Properties predicted by machine learning for possibly hypothetical materials (not first-principles results):

We ran ML-r2SCAN+rVV10 with HSE06 band edges on I4/mcm Mo5Si3(101) on Cmc21 BaZnF4(010) (remark: this method failed a lab check) and found that its n-type Schottky barrier is 1.33 eV.